Machine-learning estimates, not calculations

formula, functional, ideal work of separation (W_sep) [J/m^2]
Cmcm NiB(110) on P63/mmc NiSb(10-11), ML-predicted r2SCAN+rVV10, 3.32
tetragonal TaAs (101)/hexagonal Ta4AlC3 (0001) interface, ML-predicted r2SCAN+rVV10, 3.83